Estimates from a network trained on simulations for real and hypothetical materials (not simulated directly).

B6CaO18PbSr6 (#148) by ML-GW (G0W0@r2SCAN) -> estimated band gap 4.88 eV
AlCd2O6Ta (#146) by ML-evGW0 -> estimated band gap 4.85 eV
K3Li2NaSb2 (#6) by ML-HSE06 -> estimated band gap 1.32 eV
O16Sr7TlV8 (#2) by ML-HSE06 -> estimated band gap 1.21 eV